Estimates for ideal, clean interfaces

[ML-predicted r2SCAN+rVV10] body-centered tetragonal In (001)/tetragonal SrHBr (001) interface (remark: this method failed a lab check: work of separation): work of separation = 0.25 J/m^2
[ML-predicted r2SCAN+rVV10] cubic SrTl (110)/cubic PbS (110) interface (remark: this method failed a lab check: work of separation): work of separation = 1.24 J/m^2
[ML-predicted r2SCAN+rVV10] fluorite-type PtIn2 (111)/tetragonal LaOF (101) interface (remark: this method failed a lab check: work of separation): work of separation = 0.69 J/m^2
[ML-predicted r2SCAN+rVV10] cubic MgPd (111)/cubic VH2 (111) interface: work of separation = 2.09 J/m^2
[ML-predicted r2SCAN+rVV10] Im-3m Fe(110) on Pbca ZnSb(001) (remark: this method failed a lab check: work of separation): work of separation = 2.34 J/m^2
[ML-predicted r2SCAN+rVV10] rhombohedral MgPdF6 (01-12)/rhombohedral Ga2O3 (01-12) interface: work of separation = 0.79 J/m^2
[ML-predicted r2SCAN+rVV10] Nb(110) on CaCO3(10−14) (calcite structure) (remark: this method failed a lab check: a work of adhesion's change between two substrates): work of separation = 0.95 J/m^2
[ML-predicted r2SCAN+rVV10] hexagonal NbN (10-12)/fluorite ThO2 (111) interface (remark: this method failed a lab check: work of separation): work of separation = 2.04 J/m^2